{"formula": "amorphous Sn0.6Si0.4O1.4 on 4H-SiC", "xc": "ML-r2SCAN with hybrid band edges", "remark": "a learned potential made the glass; this method failed a lab check", "conduction band offset (insulator relative to the semiconductor) [eV]": -0.30}